Surrogate-model predictions

Crystal & Method & Remark & Ideal work of separation [J/m^2] \\
\hline
ZrSi2(001)/NaBr(100) interface & ML-estimated r2SCAN+rVV10 & this method failed a lab check: work of separation & 0.4 \\
Pnnm PtGe2(110) on Pnma MoO3(100) & ML-estimated r2SCAN+rVV10 & this method failed a lab check: work of separation & 0.6 \\
Te2O5(100)/Th2N2Te(101) interface & ML-estimated r2SCAN+rVV10 & - & 2 \\
P21/m ZrTe3(001) on Fm-3m Au(111) & ML-estimated r2SCAN+rVV10 & - & 0.8 \\
LaGaO3(100) with an Au(001) overlayer & ML-estimated r2SCAN+rVV10 & this method failed a lab check: a work of adhesion's change between two substrates & 1 \\
Fm-3m KH(100) on Fm-3m LiF(100) & ML-estimated r2SCAN+rVV10 & - & 0.2 \\
W5Si3(100)/ScTaO4(010) interface & ML-estimated r2SCAN+rVV10 & this method failed a lab check: work of separation & 1.6 \\
NbGa3(101)/CdF2(111) interface & ML-estimated r2SCAN+rVV10 & this method failed a lab check: work of separation & 1.2 \\
PdCu3(100)/As2Te3(201) interface & ML-estimated r2SCAN+rVV10 & this method failed a lab check: work of separation & 1.5 \\
ScPt(110)/GdGaO3(110) interface & ML-estimated r2SCAN+rVV10 & this method failed a lab check: work of separation & 1.8 \\
Pt3Si(11-1)/Co2FeAl(110) interface & ML-estimated r2SCAN+rVV10 & - & 4 \\
NiS(02-21)/SiO2(001) [P41212] interface & ML-estimated r2SCAN+rVV10 & this method failed a lab check: work of separation & 1 \\
Ru(10-11)/Tm(10-10) interface & ML-estimated r2SCAN+rVV10 & - & 4.4 \\
HfN(110) with a Zr(0001) overlayer & ML-estimated r2SCAN+rVV10 & this method has passed no lab check, and failed one on pairs that react & 4.1 \\
Fm-3m Rh(111) on Pnma Ca2Ge(001) & ML-estimated r2SCAN+rVV10 & this method failed a lab check: work of separation & 2.7 \\
P63/mmc Sc2O2S(0001) on Cmce KO(111) & ML-estimated r2SCAN+rVV10 & - & 0.4 \\